Estimates for ideal, clean interfaces

formula, method, remark, work of separation W_sep [J/m^2]
Pm-3m PdCu3(110) on R-3 SbI3(01-12), ML-estimated r2SCAN+rVV10, this method failed a lab check: work of separation, 1.47
Pnma CsPbBr3(010) on I4/mmm SnF4(001), ML-estimated r2SCAN+rVV10, -, 0.32
P-6m2 WC(10-10) on P6/mmm SrAg5(0001), ML-estimated r2SCAN+rVV10, -, 2.64
RbDyO₂(101̄4) on a MgAl₂Se₄(0001) substrate, ML-estimated r2SCAN+rVV10, -, 0.33
TmOI(001) on a MgO₂H₂(0001) substrate, ML-estimated r2SCAN+rVV10, -, 0.21
HfTe₃(001) on a Sb₂S₃(100) substrate, ML-estimated r2SCAN+rVV10, this method failed a lab check: work of separation, 0.26
I-4 ZnAl2Te4(100) on F-43m TiCoSb(110), ML-estimated r2SCAN+rVV10, -, 1.01
CuS(0001) on a NbPd₃(001) substrate, ML-estimated r2SCAN+rVV10, -, 2.84